Learned estimates of DFT results for materials that may not exist (not calculations):

[ML-HSE06 with spin–orbit coupling] Hg0.1875Mg0.8125S/Al0.375Ga0.625As on GaAs(110) (remark: this method failed a lab check): conduction band offset of Al0.375Ga0.625As with respect to Hg0.1875Mg0.8125S = 0.5 eV
[ML-HSE06 with spin–orbit coupling] Al0.25Ga0.75As0.3125P0.6875/GaP on Al0.8125Ga0.1875P(001) (remark: this method failed a lab check): conduction band offset of GaP with respect to Al0.25Ga0.75As0.3125P0.6875 = 0.1 eV
[ML-HSE06 with spin–orbit coupling] In0.3125Ga0.6875As0.8125Sb0.1875/Al0.3125Ga0.6875As0.4375Sb0.5625 heterojunction grown on GaAs(001) (remark: this method failed a lab check): conduction band offset of Al0.3125Ga0.6875As0.4375Sb0.5625 with respect to In0.3125Ga0.6875As0.8125Sb0.1875 = 0.5 eV
[ML-HSE06 with spin–orbit coupling] In0.8125Al0.1875As/In0.5625Al0.4375As heterojunction grown on InAs(001) (remark: this method failed a lab check): conduction band offset of In0.5625Al0.4375As with respect to In0.8125Al0.1875As = 0.3 eV
[ML-HSE06 with spin–orbit coupling] In0.5625Al0.4375As0.9375P0.0625/In0.875Al0.125As on Zn0.625Cd0.375Se(001) (remark: this method failed a lab check): conduction band offset of In0.875Al0.125As with respect to In0.5625Al0.4375As0.9375P0.0625 = -0.5 eV
[ML-HSE06 with spin–orbit coupling] ZnTe/Al0.3125Ga0.6875As0.625Sb0.375 on In0.9375Ga0.0625P(001) (remark: this method failed a lab check): conduction band offset of Al0.3125Ga0.6875As0.625Sb0.375 with respect to ZnTe = -0.7 eV
[ML-HSE06 with spin–orbit coupling] InAs0.8125P0.1875/In0.0625Ga0.9375As0.0625Sb0.9375 on GaAs(001) (remark: this method failed a lab check): conduction band offset of In0.0625Ga0.9375As0.0625Sb0.9375 with respect to InAs0.8125P0.1875 = 0.6 eV
[ML-HSE06 with spin–orbit coupling] InAs0.375P0.625/In0.4375Al0.5625As0.75P0.25 heterojunction grown on InAs(001) (remark: this method failed a lab check): conduction band offset of In0.4375Al0.5625As0.75P0.25 with respect to InAs0.375P0.625 = 0.5 eV
[ML-HSE06 with spin–orbit coupling] AlAs0.5625P0.4375/In0.5Ga0.5As0.25P0.75 heterojunction grown on InP(001) (remark: this method failed a lab check): conduction band offset of In0.5Ga0.5As0.25P0.75 with respect to AlAs0.5625P0.4375 = 0.0 eV
[ML-HSE06 with spin–orbit coupling] GaAs0.5Sb0.5/In0.75Al0.25As0.4375P0.5625 heterojunction grown on Ge(001) (remark: this method failed a lab check): conduction band offset of In0.75Al0.25As0.4375P0.5625 with respect to GaAs0.5Sb0.5 = -0.2 eV
[ML-HSE06 with spin–orbit coupling] Si0.0625Ge0.9375/Si0.40625Ge0.59375 on Ge(110) (remark: this method failed a lab check): conduction band offset of Si0.40625Ge0.59375 with respect to Si0.0625Ge0.9375 = -0.1 eV
[ML-HSE06 with spin–orbit coupling] Al0.125Ga0.875As0.1875Sb0.8125/Zn0.1875Cd0.125Mg0.6875Se on CdTe(001) (remark: this method failed a lab check): conduction band offset of Zn0.1875Cd0.125Mg0.6875Se with respect to Al0.125Ga0.875As0.1875Sb0.8125 = 0.3 eV
[ML-HSE06 with spin–orbit coupling] In0.9375Al0.0625As/In0.6875Ga0.3125P0.5625Sb0.4375 heterojunction grown on InP(110) (remark: this method failed a lab check): conduction band offset of In0.6875Ga0.3125P0.5625Sb0.4375 with respect to In0.9375Al0.0625As = 0.5 eV
[ML-HSE06 with spin–orbit coupling] GaAs0.25Sb0.75/In0.4375Al0.5625As0.75P0.25 heterojunction grown on GaP0.1875Sb0.8125(001) (remark: this method failed a lab check): conduction band offset of In0.4375Al0.5625As0.75P0.25 with respect to GaAs0.25Sb0.75 = 0.1 eV
[ML-HSE06 with spin–orbit coupling] CdS0.375Se0.5625Te0.0625/Hg0.0625Cd0.9375Se heterojunction grown on GaSb(001) (remark: this method failed a lab check): conduction band offset of Hg0.0625Cd0.9375Se with respect to CdS0.375Se0.5625Te0.0625 = -0.1 eV
[ML-HSE06 with spin–orbit coupling] In0.25Ga0.75N/In0.3125Al0.375Ga0.3125N heterojunction grown on GaN(0001) (remark: this method failed a lab check): conduction band offset of In0.3125Al0.375Ga0.3125N with respect to In0.25Ga0.75N = 0.2 eV
[ML-HSE06 with spin–orbit coupling] GaSb/GaAs0.75P0.25 on GaSb(001) (remark: this method failed a lab check): conduction band offset of GaAs0.75P0.25 with respect to GaSb = -0.6 eV
[ML-HSE06 with spin–orbit coupling] In0.5625Ga0.4375As/In0.625Al0.1875Ga0.1875As0.5Sb0.5 heterojunction grown on GaSb(001) (remark: this method failed a lab check): conduction band offset of In0.625Al0.1875Ga0.1875As0.5Sb0.5 with respect to In0.5625Ga0.4375As = 0.5 eV
[ML-HSE06 with spin–orbit coupling] Al0.6875Ga0.3125P0.0625Sb0.9375/In0.25Al0.625Ga0.125Sb heterojunction grown on GaSb(001) (remark: this method failed a lab check): conduction band offset of In0.25Al0.625Ga0.125Sb with respect to Al0.6875Ga0.3125P0.0625Sb0.9375 = 0.0 eV
[ML-HSE06 with spin–orbit coupling] In0.0625Al0.625Ga0.3125As0.8125P0.1875/GaAs on GaAs(001) (remark: this method failed a lab check): conduction band offset of GaAs with respect to In0.0625Al0.625Ga0.3125As0.8125P0.1875 = -0.2 eV
[ML-HSE06 with spin–orbit coupling] In0.125Ga0.875N/Al0.375Ga0.625Sb heterojunction grown on ZnO(0001) (remark: this method failed a lab check): conduction band offset of Al0.375Ga0.625Sb with respect to In0.125Ga0.875N = 0.3 eV
[ML-HSE06 with spin–orbit coupling] InAs0.1875P0.8125/GaAs0.8125P0.1875 on InP(001) (remark: this method failed a lab check): conduction band offset of GaAs0.8125P0.1875 with respect to InAs0.1875P0.8125 = 0.1 eV
[ML-HSE06 with spin–orbit coupling] In0.6875Ga0.3125As/In0.9375Ga0.0625As0.875P0.125 heterojunction grown on Zn0.125Cd0.875Se(001) (remark: this method failed a lab check): conduction band offset of In0.9375Ga0.0625As0.875P0.125 with respect to In0.6875Ga0.3125As = 0.0 eV
[ML-HSE06 with spin–orbit coupling] In0.5Al0.25Ga0.25As/In0.3125Ga0.6875As0.625Sb0.375 heterojunction grown on GaSb(001) (remark: this method failed a lab check): conduction band offset of In0.3125Ga0.6875As0.625Sb0.375 with respect to In0.5Al0.25Ga0.25As = -0.1 eV